crystal & symmetry & case & method & remark & result \\
\hline
silicon barium boron oxide glass (Ba/(Si+Ba+B) = 0.22, B/(Si+Ba+B) = 0.11) & - & - & ML-r2SCAN+rVV10 & a learned potential made the glass & Young's modulus 50.4 GPa \\
CuRe2O8 (copper(II) perrhenate) & #12 & - & ML-r2SCAN+U+rVV10 & - & predicted band gap 2.12 eV \\
(1 1 0)-oriented W4Ge3Si surface & #229 & - & ML-RPBE & - & adsorption energy of CO by RPBE -1.49 eV \\
Ba4ZnSn2F4 & Pnma & - & ML-r²SCAN & - & predicted band gap 0.09 eV \\
BaSn2O5 & #62 & Sn_i, optimal growth conditions for forming the defect & ML-r2SCAN with HSE06 band edges & further charges may be stable & formation energy with Fermi level in mid gap 0.14 eV \\
(1 1 -2)-oriented Sr8Bi3IrO6 surface & #6 & from the bulk band edges & ML-r²SCAN & - & ionization energy 3.14 eV \\
K2Ag2ThSe4 & C2/m & - & ML-r2SCAN+rVV10 & - & formation energy -1.30 eV per atom \\
Th8Ni & #139 & - & ML-r²SCAN & - & predicted band gap 0.00 eV \\
Rh2ZrSb & #194 & - & ML-r²SCAN & - & plasma frequency 3.84 eV \\
Fm-3m Xe(100) on Pm-3m KMnF3(100) & - & - & ML-r2SCAN+rVV10 with HSE06 band edges & - & valence offset (film less substrate) -2.36 eV \\
HfGaNi2GeRh & P4/mmm & - & ML-r²SCAN & - & formation energy -0.58 eV per atom \\
(01-12)-oriented YCuO2 surface & #166 & - & ML-r²SCAN & - & ionization energy 4.58 eV \\